## Li<sub>5</sub>NI<sub>2</sub> in R-3m, no. 166, at 300 K
ML-r2SCAN meta-GGA results
lattice component of thermal conductivity (κ<sub>l</sub>): 1.74 W/(m·K)

## BaNiCoAs<sub>2</sub> in I-4m2, no. 119
ML-r2SCAN meta-GGA results
volume dependence of the magnetic moment, ∂ln m/∂ln V: 0.72

## Mn<sub>3</sub>Cu<sub>6</sub>Ga<sub>5</sub> in Immm, no. 71
ML-r2SCAN meta-GGA results
imaginary part of the interband dielectric function at 1.25 eV: 32.1

## Ba3Sr3Y6S11O6 in Cc
ML-r2SCAN+rVV10 results
atomisation energy per atom: 5.80 eV per atom

## Fe<sub>6</sub>CoIn<sub>2</sub> in Cm, no. 8
ML-r2SCAN meta-GGA results
imaginary part of the interband dielectric function at 3 eV: 12.8

## LaMnNi<sub>4</sub> in Cmmm, no. 65
ML-r2SCAN meta-GGA results
maximum plasma frequency: 4.23 eV

## Sr<sub>4</sub>Ir<sub>6</sub>AlSi in P-6m2, no. 187
ML-r2SCAN+rVV10 results
absolute value of the spin polarization at E<sub>F</sub>: 3.1 %

## Ba5Ge2Cr in I4/mcm
ML-r2SCAN meta-GGA results
RMS Fermi velocity: 2.36 ×10⁵ m/s